Surrogate-model predictions

Ni2Ge (001) on Ta2C (10-10); ML-estimated r2SCAN+rVV10; work of separation (WoS): 5.24 J m⁻²
Mo2C (111) on RbO (011); ML-estimated r2SCAN+rVV10 (remark: this method failed a lab check: work of separation); work of separation (WoS): 0.99 J m⁻²
NaI (100) on Ba2OTe (001); ML-estimated r2SCAN+rVV10; work of separation (WoS): 0.23 J m⁻²
ZrTe (10-11) on Mo3Si (100); ML-estimated r2SCAN+rVV10; work of separation (WoS): 3.33 J m⁻²
CuRhO2 (10-14) on AlSb (110); ML-estimated r2SCAN+rVV10; work of separation (WoS): 2.08 J m⁻²
MgBr2 (0001) on Bi2O2Te (112); ML-estimated r2SCAN+rVV10; work of separation (WoS): 0.23 J m⁻²
GaAs (100) on BiOBr (001); ML-estimated r2SCAN+rVV10; work of separation (WoS): 0.4 J m⁻²
TaSe3 (001) on Sr2SnS4 (010); ML-estimated r2SCAN+rVV10 (remark: this method failed a lab check: work of separation); work of separation (WoS): 0.43 J m⁻²